Neural-network predictions for possibly hypothetical materials (not calculations):

AgAu5Al4 (Immm) was studied in ML-r2SCAN meta-GGA, where its bulk modulus equals 121 GPa.

Al2V4O13 (No. 12) was studied in ML-r2SCAN+U (remark: without LO-TO splitting), where its highest zone-center phonon frequency equals 1040 cm⁻¹.

LaMoN (P-4m2) was studied in ML-HSE06 hybrid DFT, where its predicted band gap equals 0.00 eV.

the BaSi/InGaP2(001) interface was studied in ML-r2SCAN meta-GGA, where its interface energy equals -0.66 J/m².

the BiScO3/Ca0.5Pb0.5Sn0.5Ti0.5O3 interface on a (001) KNbO3 substrate was studied in an ML model of a dielectric-dependent hybrid + spin-orbit coupling (remark: this method failed a lab check), where its hole barrier from the first layer into the second equals -0.17 eV.

Sn3MnS4(102) surface (No. 121) was studied in ML-r2SCAN meta-GGA, where its surface energy equals 0.21 J/m².

Within ML-GGA-PBEsol, Sc8Ni5Ga3 (No. 221) is found to have a bulk modulus of 106 GPa.

the InP0.875As0.125/In0.25Ga0.75As0.25Sb0.75 interface on a (001) InP substrate was studied in ML-HSE06 + spin-orbit coupling (remark: this method failed a lab check), where its hole barrier from the first layer into the second equals -1.08 eV.

Within ML-r2SCAN+rVV10, Ba6Ag2Al (No. 8) is found to have a shear modulus of 6.5 GPa.

amorphous Hf27.6Ta3.9La1.3O67.1 was studied in ML-r2SCAN with HSE06's shift (remark: a learned potential made the glass; this method failed a lab check), where its predicted Tauc gap equals 5.13 eV.

Within ML-r2SCAN with HSE06 band edges, an O dopant on a N site in SrMg3SiN4 (No. 88) (in the growth that favours it most) (remark: further charges may be stable) is found to have a formation energy with Fermi level in mid gap of 0.23 eV.

BaRa3Bi2Fe2O12 (No. 1) was studied in ML-r2SCAN+U, where its bulk modulus equals 123 GPa.

Rb4Ba11Ag2SbAsP10 (Amm2) was studied in ML-r2SCAN meta-GGA, where its static dielectric constant equals 18.5.

1L HfS2 on a TiSe2 electrode was studied in ML-r2SCAN+rVV10, where its unrelaxed work of separation equals 0.26 J/m².

monolayer PbI2 on PdBi2 was studied in ML-r2SCAN+rVV10 with HSE06 band edges (remark: this method failed a lab check), where its electron barrier equals -0.31 eV.

amorphous Zn67In22B11 oxide was studied in ML-r2SCAN+rVV10 (remark: a learned potential made the glass), where its density equals 5.63 g/cm³.

Within ML-r2SCAN meta-GGA, PH4RbCl2 (No. 141) is found to have a mean electron effective mass of 0.54 electron masses.

FeInY2O6(0001) surface (No. 164) was studied in ML-r2SCAN meta-GGA, where its ionization potential equals 5.45 eV.

Within ML-r2SCAN on a learned potential's paths, Li diffusing interstitially in Li4Ta3NbO12 (No. 146) (ion charge: 1, path: the easiest) is found to have a migration barrier of 0.76 eV.

amorphous Si19.4Mg9.5Y5.6Ba5.2O57.3N3 was studied in ML-r2SCAN+rVV10 (remark: a learned potential made the glass), where its density equals 3.57 g/cm³.

Pnnm OsSb2(110) on P63/mmc Zr2N2S(0001) was studied in ML-r2SCAN+rVV10 with HSE06 band edges, where its valence offset (film less substrate) equals 0.56 eV.

V5W11 (No. 123) was studied in ML-r2SCAN meta-GGA, where its bulk modulus equals 282 GPa.

Within ML-r2SCAN meta-GGA, Hf4Zr2Si5Se4(001) surface (No. 8) is found to have a surface energy of 0.12 J/m².

Pt and Ni on each other's sites in NiPtSi (No. 62) (charge: 0) was studied in ML-r2SCAN meta-GGA, where its energy to exchange two nearby atoms equals 0.70 eV.

La6BSe4S (P-3m1) was studied in ML-DFT-LDA, where its shear modulus equals 40.9 GPa.

Within ML-r2SCAN+rVV10, Pa-3 PtAs2(100) on Pm-3m MgPd(110) (remark: this method failed a lab check) is found to have a work of separation of 2.13 J/m².

A neutral O vacancy in CuAl3O5 (No. 31) (O-rich) was studied in ML-r2SCAN meta-GGA, where its formation energy equals 5.45 eV.

La2YSnN(101) surface (No. 123) was studied in ML-r2SCAN+rVV10, where its surface energy equals 1.16 J/m².

The (100) facet of Nb2O5 (niobium pentoxide) (No. 15) was studied in ML-RPBE, where its adsorption energy of H by RPBE equals 0.28 eV.

amorphous silicon-tellurium-sulfur (22 at.% Si, 43 at.% Te and 35 at.% S) was studied in ML-r2SCAN+rVV10 (remark: a learned potential made the glass), where its Young's modulus equals 14.2 GPa.

Li14LaB3I7O34 (Pm) was studied in ML-r2SCANh, where its electronic permittivity equals 3.36.

Within ML-r2SCAN+rVV10, amorphous Zn38Mg6.5Sr5.5O50 (remark: a learned potential made the glass) is found to have a Young's modulus of 84 GPa.